Estimated by a model fitted to DFT

We ran estimated r2SCAN+rVV10 on a film of FeRh(110) [Pm3̄m] on Ti₂AlN(0001) [P6₃/mmc] and found that its interface separation energy is 4.69 J m-2.

We ran estimated r2SCAN+rVV10 on a film of ScPt₃(111) [Pm3̄m] on NaCl(100) [Fm3̄m] (remark: this method failed a lab check: work of separation) and found that its interface separation energy is 0.55 J m-2.